Machine-learning estimates for known or invented materials:

ML-r2SCAN run on titanium (Ti) (space group P6₃/mmc, #194), single molybdenum impurity atom finished: enthalpy of solution from the pure element = 0.6 eV
ML-HSE06 run on CoAsO₄ (space group C2/c, #15) finished: ε_∞ = 3.6
ML-r2SCAN+D4 run on YC₉ (0001) surface (space group P-3m1, #164) finished: E_vac − E_F = 3.6 eV
ML-r2SCAN run on Sn₂AlCa₂ (20-1) surface (space group C2/m, #12) finished: E_vac − E_F = 2.9 eV